Source of all values: a machine-learned model estimating the named method's output, not calculations or measurements. Some random noise has been added.

The table lists the surrogate HSE06 E$_{b}$ (positive if bound) for neutral defects for Cl in an interstitial position paired with an O substitutional on F (Cl$_{\mathrm{i}}$–O$_{\mathrm{F}}$) in cubic calcium fluoride as 2.3 eV.
For a film of Co (0001) on Al-ended V2AlC (0001) with 0.56 ML of Mn at the interface (remark: this method has passed no lab check, and failed one on pairs that react), the surrogate r2SCAN+rVV10 relaxed work of separation (impurity left on the energetically preferred surface) is 3.4 J/m2.
Surrogate r²SCAN puts the relaxed interfacial work of separation for Cu (001)/TiSi-ended Ti5Si3 (10-11) with 4.1 Cl atoms per square nanometre between film and substrate (remark: not checked against measurements) at about 0.93 J/m2.
Applied to the vacancy–Ag complex (V_O–Ag_Al) in alpha-aluminium oxide, surrogate HSE06 gives the complex binding energy (neutral pair from neutral constituents, energy released on pairing) as 7.0 eV.
The value we adopt for the surrogate HSE06 complex binding energy (positive if bound) for neutral defects of a Bi substitutional on N paired with a H substitutional on N in h-boron nitride is about 3.5 eV.
Based on surrogate r²SCAN, the relaxed separation work (lower of the values for leaving the impurity on the film or on the substrate) for Cr (110)/TiN (110) with an amount of Si equivalent to 0.17 ML between film and substrate (remark: not checked against measurements) is estimated at 3.7 J/m2.
The surrogate r²SCAN result for the relaxed separation work of Ta (110) deposited over 8.8e14 atoms/cm² of O on N-ended Ta2N (-12-11) (remark: not checked against measurements) is about 2.0 J/m2.
Result for an interstitial Cl atom bound to a single C2V defect in diamond cubic Si (Fd-3m), surrogate HSE06 level, incremental binding energy (separate cluster and interstitial minus the combined complex, all neutral): 4.7 eV.
At the surrogate r²SCAN level, the interface segregation energy (referenced to the dopant inside the semiconductor, negative if the best interface site attracts it) for one Cu atom in an interstitial position at the interface of PdGe (MnP type) on Si (001) (remark: an idealized interface) is about -2.0 eV.
Next is the WC/Ge (111) interface with the Na interstitial (remark: an idealized interface), where surrogate r²SCAN puts the interfacial segregation energy (energy at the preferred interface site, taking the semiconductor interior as zero) at 0.33 eV.
[surrogate r²SCAN] The segregation energy (final minus initial energy as the dopant leaves the semiconductor interior for the best interface site) for interstitial vanadium placed at the amorphous Lu0.8Ti0.2O1.6-on-Si (001) interface (remark: an idealized interface; a learned potential made the glass) is -1.01 eV.
